Machine-learning estimates, not calculations

According to ML-predicted HSE06, substitutional Si on the Hf sublattice next to a Hf atom at an interstitial site in monoclinic HfO2 (remark: shallow levels aren't counted) has a (+2/+1) level measured from the valence band maximum of 4.33 eV.

According to ML-predicted HSE06, a complex of a single C atom replacing O and B substituting for Ga at nearest-neighbour separation in β-Ga2O3 (remark: shallow levels aren't counted) has a (+4/+2) level measured from the valence band maximum of 2.38 eV.

According to surrogate HSE06, substitutional Ti on the Zn site with Sc at a site normally held by Ga as its nearest neighbour in InGaZnO4 (P2/m) (an ordered alloy) has a pair binding energy at total charge +2 of 0.1 eV.

At the ML-estimated r2SCAN level, Cu_Zn–V_Zn pair, q = -3 in zinc-blende ZnS shows a kinetic barrier to long-range diffusion of 1.32 eV.

According to ML-estimated HSE06, a complex of a vacant germanium site and an extra, interstitial copper atom in germanium has a binding energy in the neutral charge state of 1.75 eV.

According to surrogate HSE06, the Fe_Al-In_Al pair in wurtzite AlN (remark: shallow levels aren't counted) has a transition level above valence band (+1/0) of 0.45 eV.

According to ML-predicted HSE06, a nearest-neighbor pair of Si replacing an Al atom and a Si_Al substitution in α-Al2O3 (R-3c) (remark: shallow levels aren't counted) has a ε(0/-2) measured down from the conduction band edge of 1.21 eV.

At the ML-estimated HSE06 level, a nearest-neighbor pair of an extra, interstitial chromium atom and iodine replacing a nitrogen atom in wurtzite GaN (remark: shallow levels aren't counted) shows a transition level above valence band (+4/+3) of 1.03 eV.

At the ML-HSE06 level, the Be_Si-Sc_Si pair in alpha-quartz SiO2 shows a pair binding energy (Be_Si(-1) + Sc_Si(-1) → Be_Si–Sc_Si(-2)) of -0.03 eV.

At the estimated HSE06 level, the Mg_B substitutional defect paired with an empty N lattice site at nearest-neighbour distance in cubic BN shows a binding energy of the 0 complex of 3.03 eV.

According to ML-estimated HSE06, the interstitial Cr atom carrying total charge +3 in β-Si3N4 has a migration energy of 0.48 eV.

At the estimated HSE06 level, the C_i-H_i complex in wurtzite ZnO shows a complex binding energy with E_F at the valence band's top of -0.73 eV.

According to estimated r2SCAN, Zr-site Ge with an adjacent Zr vacancy with charge -4 in tetragonal ZrO2 has a diffusion barrier of 2.87 eV.

At the surrogate HSE06 level, Ge on In's site next to Se on P's site in zinc-blende InP shows a binding energy of the complex formed via Ge_In(+1) + Se_P(+1) → Ge_In–Se_P(+2) of -0.52 eV.

At the surrogate HSE06 level, Ti on the Zn sublattice in the first coordination shell of Cl substituting for Se in sphalerite ZnSe shows a binding energy of the complex formed via Cl_Se(+1) + Ti_Zn(0) → Cl_Se–Ti_Zn(+1) of 0.38 eV.

At the surrogate HSE06 level, the Pd_Si-Na_i pair in diamond cubic Si shows an association energy for Pd_Si(-1) + Na_i(+1) + e⁻ → Pd_Si–Na_i(-1) of 0.78 eV.

At the surrogate HSE06 level, Li on Zr's site next to Mg on Hf's site in HfZrO4 (Pc) (an ordered alloy) shows a neutral complex dissociation energy of 1.53 eV.

According to ML-predicted HSE06, a vacancy of P next to interstitial vanadium (V, which isn't a vacancy) in zinc-blende GaP (F-43m) (remark: shallow levels aren't counted) has a (-/0) defect level below the bottom of the conduction band of 0.73 eV.

At the ML-estimated HSE06 level, an oxygen atom occupying an arsenic site beside substitutional iodine on the arsenic sublattice in zinc-blende GaAs shows a binding energy, neutral complex from neutral partners of 1.48 eV.

At the ML-predicted HSE06 level, the F_Se-Zr_W complex in 2H-WSe2 (P63/mmc) (remark: shallow levels aren't counted) shows a ε(0/-1) above the valence band maximum of 0.19 eV.

According to surrogate HSE06, a fluorine interstitial beside an aluminum atom occupying a carbon site in zinc-blende SiC has a stabilization energy of the pair in Al_C(+1) + F_i(+1) → Al_C–F_i(+2) of 1.76 eV.

According to surrogate HSE06, N on S's site next to Na on W's site in 2H-WS2 (remark: shallow levels aren't counted) has a distance of the -1/-2 level below the conduction band of 0.8 eV.

At the ML-estimated HSE06 level, the Te_O-Zr_Sc pair in cubic Sc2O3 (Ia-3) shows a binding energy associated with Te_O(-1) + Zr_Sc(-1) → Te_O–Zr_Sc(-2) of 0.84 eV.

According to ML-estimated HSE06, an extra C atom between lattice sites immediately neighbouring substitutional Mg on the Cu site in Cu2O (Pn-3m) has a binding energy (positive if they attract) (Fermi level at the conduction band's bottom) of 1.31 eV.